Surrogate-model predictions

crystal; functional; remark; work of separation [J/m²]
hexagonal AuSn(10-10) covered by orthorhombic Co2Si(100); ML-r2SCAN+rVV10; -; 2.73
Re(0001) on SrO(110) (rock salt structure); ML-r2SCAN+rVV10; this method failed a lab check: a work of adhesion's change between two substrates; 1.42
orthorhombic AlInN2(100) [wurtzite (11-20)] covered by orthorhombic Cr3C(010); ML-r2SCAN+rVV10; this method failed a lab check: work of separation; 3.63
Pm-3m PdCu3(111) on P63/mmc Al5C3N(0001); ML-r2SCAN+rVV10; this method failed a lab check: work of separation; 1.76